Formula & Space group & Method & Largest frequency gap in the phonon band structure [cm-1] \\
\hline
niobium iron germanide NbFeGe & Pnma, no. 62 & ML-r2SCAN & 8 \\
hafnium telluride Hf18Te17 & P4mm, no. 99 & ML-r2SCAN & 0 \\
Ca4Sn3GeSe8 & R-3m, no. 166 & ML-r2SCAN & 0 \\
Fr2HfF6 & P-3m1 & ML-r2SCAN & 155 \\
TlAcSiS4 & P21, no. 4 & ML-r2SCAN & 117 \\
Ca2Sr2P2O & I4/mmm, no. 139 & ML-r²SCAN+rVV10 & 12 \\
lanthanum scandium gallium oxide La2ScGaO6 & P21/c, no. 14 & ML-r2SCAN & 43 \\
LiBaB3O6 & C2221, no. 20 & ML-r2SCAN & 127 \\
GaZn7 intermetallic & Fm-3m, no. 225 & ML-r2SCAN & 0 \\
platinum oxide PtO2 & P-3m1, no. 164 & ML-r²SCAN+U+rVV10 & 104 \\
C6H12CaCoO12 & C2/c & ML-r2SCAN & 1289 \\
Ni2Sr intermetallic & P-6m2, no. 187 & ML-r2SCAN & 10 \\